Estimates, from a fitted model

For each compound: ML-estimated band gap [electron volts]; ML-estimated room-temperature thermal conductivity [W/(cm K)]; ML-estimated Debye temperature θ_D [K]
Li2TeRuI2Br7: 1.50 0.0054 130
K6Ta3.61Nb0.39S22: 2.01 0.0109 190
rhombohedral HgB4Sb4Te (R3m): 1.02 0.095 300
La0.13Al0.576Ga0.23Ge0.064N: 4.04 0.0398 640
Na2Pr2Ru3O10: 0.27 0.0273 430
Ba6Mg7H26: 3.53 0.0356 380
tetragonal CuSb0.2P0.8SeO (P4/nmm): 1.76 0.0132 230
CeSi2.25W0.75N5 (P212121): 2.26 0.080 550
cubic Ca3As2O8 (P213): 5.24 0.0280 450
Cu2NbO6Rh: 1.80 0.0312 410
CsInSn2Se5.95O0.05: 1.89 0.0056 150
RbH2(NO3)3: 4.40 0.0124 240
BaCu2SiS4: 3.16 0.0086 320
Sr2LiReO6: 2.47 0.0231 370
Na0.8Li0.2GdO2: 5.60 0.0216 400
NaFe2P1.98V0.02H5O11: 2.56 0.0324 500
HAuO2: 2.11 0.061 240
K1.98Rb0.02O2: 3.27 0.0160 300
Y3BO3F6: 7.45 0.0234 450
HgZn4STe4: 1.37 0.0102 210
BaHoBO3H2: 4.45 0.0180 330
BaRb2Nb2O11: 3.55 0.0096 260
Gd2RuN2O2: 0.87 0.051 390
AgY9(Cd2S9)2: 2.50 0.0248 260